Surrogate-model predictions

formula & method & interface separation energy [J/m2] \\
\hline
TbMg (100) on top of LaZn (110) & ML-predicted r2SCAN+rVV10 & 2.01 \\
SrS (100) on top of In4Te3 (010) & ML-predicted r2SCAN+rVV10 & 0.28 \\
Fm-3m PbTe(111) on P-3m1 La2O2S(0001) & ML-predicted r2SCAN+rVV10 & 0.32 \\
Nb2C (201) on top of NbSe2 (0001) & ML-predicted r2SCAN+rVV10 & 2.12 \\